Machine-learning estimates, not calculations

crystal  system  theory  binding energy in the neutral charge state [eV]
polar orthorhombic HfO2  complex of tin in place of one hafnium atom and a copper atom at an interstitial site  estimated HSE06  0.8